strontium (111) in contact with zinc tungstate (010)
functional: ML-r2SCAN+rVV10
remark: this method failed a lab check
work of separation: 1.63 J/m²

zinc (0001) in contact with La-terminated lanthanum oxyorthosilicate (010)
functional: ML-r2SCAN+rVV10
remark: this method failed a lab check
work of separation: 0.67 J/m²

tungsten (110) in contact with B-terminated titanium diboride (0001)
functional: ML-r2SCAN+rVV10
remark: this method failed a lab check
work of separation: 6.20 J/m²

gold (111) in contact with yttrium disilicate (111)
functional: ML-r2SCAN+rVV10
remark: this method failed a lab check
work of separation: 0.64 J/m²

cobalt aluminide (110) in contact with diamond-type carbon (110)
functional: ML-r2SCAN+rVV10
remark: this method failed a lab check
work of separation: 4.38 J/m²

gold (111) in contact with antimony trioxide (100)
functional: ML-r2SCAN+rVV10
remark: this method failed a lab check
work of separation: 0.46 J/m²

osmium (0001) in contact with Si-terminated titanium silicon carbide (0001)
functional: ML-r2SCAN+rVV10
remark: this method failed a lab check
work of separation: 4.66 J/m²

titanium aluminide (101) in contact with gallium phosphate (01−12)
functional: ML-r2SCAN+rVV10
remark: this method failed a lab check
work of separation: 1.79 J/m²

Ga(010) on LiAlO2(100) (γ-LiAlO2 structure)
functional: ML-r2SCAN+rVV10
remark: this method failed a lab check
work of separation: 0.32 J/m²

Re(0001) on HfO2(100) (polar orthorhombic hafnia structure)
functional: ML-r2SCAN+rVV10
remark: this method failed a lab check
work of separation: 1.76 J/m²

Pd(001) on Ta-ended TaN(10−12) (tungsten carbide structure)
functional: ML-r2SCAN+rVV10
remark: this method failed a lab check
work of separation: 4.99 J/m²

tin (100) in contact with TaN-terminated ditantalum nitride (11−21)
functional: ML-r2SCAN+rVV10
remark: this method failed a lab check
work of separation: 2.37 J/m²

sodium (110) in contact with yttrium disilicate (110)
functional: ML-r2SCAN+rVV10
remark: this method failed a lab check
work of separation: 0.53 J/m²

iridium (111) in contact with lithium tantalate (11−20)
functional: ML-r2SCAN+rVV10
remark: this method failed a lab check
work of separation: 1.57 J/m²

titanium aluminide (101) in contact with SnO2-terminated barium stannate (001)
functional: ML-r2SCAN+rVV10
remark: this method failed a lab check
work of separation: 2.82 J/m²

hafnium (0001) in contact with yttrium tantalate (−111)
functional: ML-r2SCAN+rVV10
remark: this method failed a lab check
work of separation: 2.13 J/m²

palladium (111) in contact with ditantalum boride (101)
functional: ML-r2SCAN+rVV10
remark: this method failed a lab check
work of separation: 5.00 J/m²

nickel (001) in contact with Si-terminated trivanadium silicide (111)
functional: ML-r2SCAN+rVV10
remark: this method failed a lab check
work of separation: 4.57 J/m²

CuAu (101) in contact with pentatitanium trisilicide (10−10)
functional: ML-r2SCAN+rVV10
remark: this method failed a lab check
work of separation: 3.14 J/m²

CuZn (110) in contact with yttrium diboride (10−11)
functional: ML-r2SCAN+rVV10
remark: this method failed a lab check
work of separation: 2.55 J/m²

aluminum (001) in contact with Sn-terminated calcium stannate (010)
functional: ML-r2SCAN+rVV10
remark: this method failed a lab check
work of separation: 2.40 J/m²

Rh(001) on RhSi(001) (FeSi structure)
functional: ML-r2SCAN+rVV10
remark: this method failed a lab check
work of separation: 4.59 J/m²

nickel monoaluminide (110) in contact with molybdenum mononitride (10−11)
functional: ML-r2SCAN+rVV10
remark: this method failed a lab check
work of separation: 3.02 J/m²

AgMg(110) on TiC(001) (rock salt structure)
functional: ML-r2SCAN+rVV10
remark: this method failed a lab check
work of separation: 1.74 J/m²